Surrogate-model predictions

cubic ZnSe(100) with a trigonal MgBr2(0001) overlayer | ML-estimated r2SCAN+rVV10 | interfacial work of separation 0.2 J/m^2
tetragonal TiAl3(112) with a cubic Pt(110) overlayer | ML-estimated r2SCAN+rVV10 | interfacial work of separation 4.8 J/m^2